Surrogate-model predictions

{"formula": "LaPb3(100) (Pm-3m) on ScNbO4(010) (P2/c)", "xc": "ML-r2SCAN+rVV10", "remark": "this method failed a lab check: work of separation", "separation work [J m-2]": 1.21}
{"formula": "Pcca BiGaO3(001) on Fdd2 TiP2S6(100)", "xc": "ML-r2SCAN+rVV10", "separation work [J m-2]": 0.34}
{"formula": "Mo(110) on HfSi(210) (FeB structure)", "xc": "ML-r2SCAN+rVV10", "remark": "this method has passed no lab check, and failed one on pairs that react", "ideal work of separation (W_sep) [J m-2]": 4.09}
{"formula": "Al2O3(0001) (corundum type) covered by La(111)", "xc": "ML-r2SCAN+rVV10", "remark": "this method failed a lab check: a work of adhesion's change between two substrates", "ideal work of separation (W_sep) [J m-2]": 1.9}
{"formula": "Fm-3m NdS(100) on P213 RuSi(100)", "xc": "ML-r2SCAN+rVV10", "remark": "this method failed a lab check: work of separation", "separation work [J m-2]": 2.17}
{"formula": "Ti5Si3(10-10) (P6_3/mcm) on InOF(101) (Fddd)", "xc": "ML-r2SCAN+rVV10", "remark": "this method failed a lab check: work of separation", "separation work [J m-2]": 3.52}
{"formula": "TbHg(111) (Pm-3m) on RuP2(010) (Pnnm)", "xc": "ML-r2SCAN+rVV10", "remark": "this method failed a lab check: work of separation", "separation work [J m-2]": 2.79}
{"formula": "P6/mmm ScB2(10-11) on Pnma NdScO3(100)", "xc": "ML-r2SCAN+rVV10", "remark": "this method failed a lab check: work of separation", "separation work [J m-2]": 1.88}
{"formula": "ZrN(100) (Fm-3m) on Gd2BiO2(101) (I4/mmm)", "xc": "ML-r2SCAN+rVV10", "separation work [J m-2]": 1.36}
{"formula": "Ce(111) on HfSiO4(101) (zircon structure)", "xc": "ML-r2SCAN+rVV10", "remark": "this method failed a lab check: a work of adhesion's change between two substrates", "ideal work of separation (W_sep) [J m-2]": 2.08}
{"formula": "YPO4(110) (I4_1/amd) on K3As(0001) (P6_3/mmc)", "xc": "ML-r2SCAN+rVV10", "separation work [J m-2]": 0.56}
{"formula": "I-4 Zr3Te(100) on Fm-3m RbF(100)", "xc": "ML-r2SCAN+rVV10", "remark": "this method failed a lab check: work of separation", "separation work [J m-2]": 0.79}
{"formula": "ZrO2(110) (Pca2_1) on Cu2GeS3(010) (Cc)", "xc": "ML-r2SCAN+rVV10", "separation work [J m-2]": 1.3}
{"formula": "Pd3B(001) (Pnma) on Hf5Te4(110) (I4/m)", "xc": "ML-r2SCAN+rVV10", "separation work [J m-2]": 2}
{"formula": "Ag(001) on CaSnO3(001) (orthorhombic perovskite structure)", "xc": "ML-r2SCAN+rVV10", "remark": "this method failed a lab check: a work of adhesion's change between two substrates", "ideal work of separation (W_sep) [J m-2]": 1.04}
{"formula": "Pd3Sn(110) (Pm-3m) on GaP(110) (F-43m)", "xc": "ML-r2SCAN+rVV10", "remark": "this method failed a lab check: work of separation", "separation work [J m-2]": 2.27}
{"formula": "Pmmn Cu3Al(100) on Cmc21 Al4CO4(110)", "xc": "ML-r2SCAN+rVV10", "remark": "this method failed a lab check: work of separation", "separation work [J m-2]": 1}
{"formula": "Pm-3m MgAu(110) on R-3m KNdTe2(10-11)", "xc": "ML-r2SCAN+rVV10", "remark": "this method failed a lab check: work of separation", "separation work [J m-2]": 0.54}
{"formula": "Xe(100) (Fm-3m) on SrTe(100) (Fm-3m)", "xc": "ML-r2SCAN+rVV10", "separation work [J m-2]": 0.13}
{"formula": "Cd(0001) (P6_3/mmc) on K2SO4(100) (Pnma)", "xc": "ML-r2SCAN+rVV10", "remark": "this method failed a lab check: work of separation", "separation work [J m-2]": 0.29}
{"formula": "Pm-3m LuPd(100) on P63/mmc V2AlC(0001)", "xc": "ML-r2SCAN+rVV10", "separation work [J m-2]": 3.69}
{"formula": "Ti-terminated 211 MAX-type Ti2GaC(0001) covered by Hf(0001)", "xc": "ML-r2SCAN+rVV10", "remark": "this method has passed no lab check, and failed one on pairs that react", "ideal work of separation (W_sep) [J m-2]": 4.2}
{"formula": "ZrTe(10-11) (P-6m2) on VNi3(001) (I4/mmm)", "xc": "ML-r2SCAN+rVV10", "separation work [J m-2]": 3.32}
{"formula": "PdP2O6(010) (Pmna) on SrHCl(001) (P4/nmm)", "xc": "ML-r2SCAN+rVV10", "separation work [J m-2]": 0.46}
{"formula": "TiAl(110) (P4/mmm) on Fe3O4(100) (Fd-3m)", "xc": "ML-r2SCAN+rVV10", "separation work [J m-2]": 3.39}
{"formula": "ScRh3(111) (Pm-3m) on YPt2(111) (Fd-3m)", "xc": "ML-r2SCAN+rVV10", "separation work [J m-2]": 3.93}
{"formula": "N-terminated TaN(10−12) (tungsten carbide type) covered by Na(110)", "xc": "ML-r2SCAN+rVV10", "remark": "this method has passed no lab check, and failed one on pairs that react", "ideal work of separation (W_sep) [J m-2]": 1.36}
{"formula": "ZrSi2(001) (Cmcm) on Cu3NbS4(100) (P-43m)", "xc": "ML-r2SCAN+rVV10", "remark": "this method failed a lab check: work of separation", "separation work [J m-2]": 1.27}
{"formula": "Ni3Sn4(20-1) (C2/m) on CuNbO3(110) (C2/m)", "xc": "ML-r2SCAN+rVV10", "remark": "this method failed a lab check: work of separation", "separation work [J m-2]": 0.78}
{"formula": "Os(0001) (P6_3/mmc) on CuInSe2(101) (I-42d)", "xc": "ML-r2SCAN+rVV10", "remark": "this method failed a lab check: work of separation", "separation work [J m-2]": 1.93}
{"formula": "NbP(001) (I4_1md) on B4C(010) (Cm)", "xc": "ML-r2SCAN+rVV10", "remark": "this method failed a lab check: work of separation", "separation work [J m-2]": 4.48}
{"formula": "ErMg(111) (Pm-3m) on SrCN2(11-20) (R-3m)", "xc": "ML-r2SCAN+rVV10", "remark": "this method failed a lab check: work of separation", "separation work [J m-2]": 1.28}